ML-r2SCAN gives Zn4Ga11Sb7 (space group Cmmm) a v$_m$ of 2.03 km s⁻¹.
ML-r2SCAN predicts that TiCrMn$_2$ (space group Fm$\bar{3}$m, cubic) has a v$_m$ of 3.44 km s⁻¹.
ML-r2SCAN predicts that Y$_4$NiAsS$_2$ (space group P2/m, monoclinic) has a v$_m$ of 3.37 km s⁻¹.
ML-r2SCAN gives Nb$_2$Ru$_3$Ge (space group P6$_3$/mmc, hexagonal) a v$_m$ of 3.16 km s⁻¹.